Estimates, from a fitted model

ML-estimated atomic volume [Å³]:
Ga$_{2}$S$_{2}$Se | 23.2
H$_{6}$N$_{2}$OS$_{2}$Zr$_{4}$ | 11.47
Sr4Mg3Ge4Se14O7 | 22.9
Al$_{3}$F$_{14}$K$_{5}$ | 14.74
Cl$_{13}$GaSr$_{5}$ | 27.0
BeCuAsO4F | 11.28
Ca$_{3}$Ga$_{2}$ | 29.6
Br$_{6}$K$_{2}$Pb | 33.9
As$_{4}$ClH$_{4}$O$_{6}$P | 14.56
InGe3H9Cl2O4 | 13.99
La26Ru8Pt9 | 27.2
BaHfO$_{9}$Zr$_{3}$ | 13.42
Cu$_{8}$Ge$_{6}$MnO$_{21}$ | 11.20
AsPrRb$_{2}$Rh$_{3}$ | 26.3
Bi$_{2}$Cs$_{2}$O$_{15}$SrV$_{4}$ | 17.52
MnSYb | 19.61
Tb3Br3O | 25.1
IN$_{5}$O$_{11}$Zr (#14) | 15.22
C$_{2}$Cl$_{4}$MgO$_{6}$ | 18.84
NbOP$_{3}$Rb$_{6}$ | 31.8
Ag$_{3}$C$_{6}$Na$_{4}$O$_{8}$Y | 14.64
NaSe$_{7}$SiY$_{3}$ | 23.3
BaClMgSb | 31.2
C$_{6}$CoN$_{4}$Ti$_{6}$ | 9.40